Machine-learning estimates, not calculations

According to ML-predicted r2SCAN+rVV10, Fm-3m GeTe(100) on R-3m Cs2O(10-14) has an interfacial work of separation of 0.45 J/m^2.

At the ML-predicted r2SCAN+rVV10 level, tetragonal dimolybdenum boride (101) on top of A15 Nb3Te(111) shows an interfacial work of separation of 4.77 J/m^2.

According to ML-predicted r2SCAN+rVV10, tetragonal molybdenum dioxide (100) on top of tetragonal Ga2AsP(100) [zincblende (110)] (remark: this method failed a lab check: work of separation) has an interfacial work of separation of 0.64 J/m^2.

According to ML-predicted r2SCAN+rVV10, hexagonal titanium diboride (10-12) on top of CsCl-type YbIn(111) has an interfacial work of separation of 2.65 J/m^2.

According to ML-predicted r2SCAN+rVV10, tetragonal MnPd(101) on top of hexagonal ruthenium(10-10) has an interfacial work of separation of 3.86 J/m^2.

At the ML-predicted r2SCAN+rVV10 level, Pm-3m TbZn(110) on Ia-3 Ho2O3(110) (remark: this method failed a lab check: work of separation) shows an interfacial work of separation of 2.13 J/m^2.

At the ML-predicted r2SCAN+rVV10 level, P6/mmm ScB2(11-20) on I4/mmm Pt2Si(112) shows an interfacial work of separation of 3.83 J/m^2.

According to ML-predicted r2SCAN+rVV10, cubic K2Pt(111) on top of rhombohedral KLaO2(10-14) has an interfacial work of separation of 0.29 J/m^2.

According to ML-predicted r2SCAN+rVV10, hexagonal thulium(10-11) on top of cubic YbHg(100) has an interfacial work of separation of 2.43 J/m^2.

At the ML-predicted r2SCAN+rVV10 level, Sr-terminated strontium zirconate (010) covered by rhodium(111) (remark: this method failed a lab check: a work of adhesion's change between two substrates) shows an interfacial work of separation of 1.22 J/m^2.

According to ML-predicted r2SCAN+rVV10, cubic TiIr3(110) on top of tetragonal Cu2HgGeS4(001) (remark: this method failed a lab check: work of separation) has an interfacial work of separation of 2.35 J/m^2.

According to ML-predicted r2SCAN+rVV10, hexagonal gallium nitride (11-20) on top of tetragonal CuBSe2(101) has an interfacial work of separation of 0.99 J/m^2.

At the ML-predicted r2SCAN+rVV10 level, rock-salt terbium arsenide (100) on top of cubic titanium carbide (100) shows an interfacial work of separation of 1.18 J/m^2.

According to ML-predicted r2SCAN+rVV10, cubic LuRh2(100) on top of cubic lanthanum antimonide (100) has an interfacial work of separation of 2.15 J/m^2.

According to ML-predicted r2SCAN+rVV10, C2 Ni5Ge3(110) on P63/mmc Tl(10-10) has an interfacial work of separation of 1.74 J/m^2.

According to ML-predicted r2SCAN+rVV10, rhombohedral PdCoO2(0001) on top of cubic lanthanum monosulfide (100) has an interfacial work of separation of 4.41 J/m^2.

According to ML-predicted r2SCAN+rVV10, hexagonal technetium(10-10) on top of hexagonal nickel antimonide (10-11) has an interfacial work of separation of 3.45 J/m^2.

At the ML-predicted r2SCAN+rVV10 level, fcc aluminum(100) on top of perovskite lanthanum rhodate (001) (remark: this method failed a lab check: work of separation) shows an interfacial work of separation of 3.24 J/m^2.

According to ML-predicted r2SCAN+rVV10, trigonal Ti3O(10-10) on top of tetragonal iron palladium (101) has an interfacial work of separation of 3.54 J/m^2.

At the ML-predicted r2SCAN+rVV10 level, cubic tetrairon nitride (111) on top of tetragonal cobalt distannide (100) shows an interfacial work of separation of 2.55 J/m^2.

At the ML-predicted r2SCAN+rVV10 level, Pm-3n Nb3Pt(110) on P4/nmm LaCuOSe(100) (remark: this method failed a lab check: work of separation) shows an interfacial work of separation of 2.45 J/m^2.

According to ML-predicted r2SCAN+rVV10, hexagonal indium nitride (10-10) on top of cubic boron arsenide (110) has an interfacial work of separation of 1.52 J/m^2.

At the ML-predicted r2SCAN+rVV10 level, I4/mmm TaNi2(110) on Cmcm Pd3S(111) shows an interfacial work of separation of 3.83 J/m^2.

At the ML-predicted r2SCAN+rVV10 level, R-3m RbLuSe2(10-14) on P212121 Ag2SiO3(001) shows an interfacial work of separation of 1.15 J/m^2.